# Predictions of a model fitted to DFT for materials that may not exist

We ran ML-PBE0 on RbTlPr4Ta2W4O24 (space group C2) and found that its static dielectric constant κ is 16.
When GaAl2Mg3La3S12 (space group P2_1/m, #11) is calculated with ML-DFT (r2SCAN), the static dielectric constant κ is 16.
We ran ML-DFT (r2SCAN) on CuMgPdO4 (space group Imma) and found that its static dielectric constant κ is 10.
When Ca3BiAs (space group Pnma) is calculated with ML-r2SCAN and r2SCAN+rVV10, the static dielectric constant κ is 19.
We ran ML-DFT (r2SCAN) on Ta4SnO11 (space group P2/c, #13) and found that its static dielectric constant κ is 53.
When Pb2In6Na3Cs3O16 (space group R-3m, #166) is calculated with ML-hybrid DFT (HSE06), the static dielectric constant κ is 11.
We ran ML-DFT (r2SCAN) on HF (space group Fm-3m, #225) and found that its static dielectric constant κ is 5.7.
When MoZnBa2O6 (space group R-3m, #166) is calculated with ML-hybrid DFT (HSE06), the static dielectric constant κ is 34.
We ran ML-DFT (r2SCAN) on MoZn2O5 (space group C2/c, #15) and found that its static dielectric constant κ is 25.
We ran ML-DFT (r2SCAN) on CsNaIn2Br2F14 (space group R-3m) and found that its static dielectric constant κ is 5.8.
When Ga2CaO4 (space group I4_1/a, #88) is calculated with ML-r2SCANh, the static dielectric constant κ is 10.
We ran ML-DFT (r2SCAN) on VGaO4 (space group P2/c, #13) and found that its static dielectric constant κ is 28.
When V2BiScO6 (space group R-3) is calculated with ML-PBEsol+U, the static dielectric constant κ is 41.
When V2SnCaS8 (space group C2/m, #12) is calculated with ML-DFT (r2SCAN), the static dielectric constant κ is 13.
We ran ML-HSEsol on GaSbTe3 (space group R3m, #160) and found that its static dielectric constant κ is 65.
We ran ML-r2SCAN and HSE06 on Be2BaP2 (space group I4/mmm, #139) and found that its static dielectric constant κ is 18.
We ran ML-r2SCAN and HSE06 on HfTlCsF6 (space group P312, #149) and found that its static dielectric constant κ is 8.
We ran ML-r2SCAN+U and HSE06 on K4UGe3F24 (space group C2/m) and found that its static dielectric constant κ is 5.9.
We ran ML-DFT (r2SCAN) on Au2CaSr3N2 (space group P-1, #2) and found that its static dielectric constant κ is 25.
We ran ML-r2SCANh on Cs4KZr7Ti4Nb7O42 (space group P1) and found that its static dielectric constant κ is 17.
When Sr3NiMnO6 (space group R-3c) is calculated with ML-r2SCAN+U and HSE06, the static dielectric constant κ is 13.
When Ba3Cr(GdO3)3 (space group R-3) is calculated with ML-r2SCAN+U and HSE06, the static dielectric constant κ is 21.
We ran ML-r2SCAN+U, with HSE06's ε∞ on ZrGaBiO5 (space group C2/c, #15) and found that its static dielectric constant κ is 45.
When In3Be2ScLi2P6 (space group P-1, #2) is calculated with ML-r2SCAN and r2SCAN+rVV10, the static dielectric constant κ is 19.
We ran ML-PBEsol+U on Sn7AuSr8O24 (space group P-1, #2) and found that its static dielectric constant κ is 20.
We ran ML-DFT (r2SCAN) on Zn2Si3O8 (space group P2/m) and found that its static dielectric constant κ is 6.5.
When GaNpLi3O5 (space group P1, #1) is calculated with ML-r2SCAN and HSE06, the static dielectric constant κ is 12.
We ran ML-r2SCAN+rVV10 on Np4SiTe15Ru6 (space group P3, #143) and found that its static dielectric constant κ is 23.
We ran ML-r2SCANh on Ag2Cu3Al4YTe10 (space group R-3, #148) and found that its static dielectric constant κ is 11.
When InAcTeO6 (space group P-31c, #163) is calculated with ML-r2SCANh, the static dielectric constant κ is 12.
When WUCsO6 (space group I-42d, #122) is calculated with ML-r2SCAN+U and HSE06, the static dielectric constant κ is 20.
We ran ML-r2SCAN+U and HSE06 on NiMgF5 (space group C2/c, #15) and found that its static dielectric constant κ is 5.6.